Task: estimate the ML-DFT (r2SCAN) result for monoclinic Dy3MgTa3SnO14 (Pc) (remark: 4f levels left out).
Answer: predicted band gap E_g 2.8 eV

Q: What does ML-DFT (r2SCAN) give for orthorhombic Ti2RhAuN2 (Pmmm)?
A: The predicted band gap E_g is 0.0 eV.

Task: estimate the ML-r2SCAN+rVV10 result for ThSnS (P4/nmm).
Answer: predicted band gap E_g 0.0 eV

Q: What does ML-DFT (r2SCAN) give for triclinic Na2Ga2PoSeCl8 (P-1)?
A: The predicted band gap E_g is 2.2 eV.

Task: estimate the ML-DFT (r2SCAN) result for trigonal NaAgPuF6 (P-3).
Answer: predicted band gap E_g 0.9 eV

Q: What does ML-DFT (r2SCAN) give for tetragonal Sc3Ga5TaO14 (P42/mnm)?
A: The predicted band gap E_g is 0.2 eV.

Q: What does ML-r2SCAN+rVV10 give for triclinic Sc4Ni3Sb6Te6S12 (P-1)?
A: The predicted band gap E_g is 0.3 eV.

Q: What does ML-DFT (r2SCAN) give for rhombohedral Hf24Zr24Si15Ge15Bi2 (R-3m)?
A: The predicted band gap E_g is 0.0 eV.